Rough figures, taken from calculations and perturbed at random

At the approximate HSE06 level, a nearest-neighbor pair of S replacing an O atom and a S_O substitution in monoclinic HfO2 (remark: a level of S_O–S_O may be missing) shows a defect-pair binding energy for S_O(0) + S_O(0) → S_O–S_O(0) of 0.5 eV.

At the approximate HSE06 level, the F_O-N_O complex in θ-Al2O3 shows a neutral complex dissociation energy of 4.11 eV.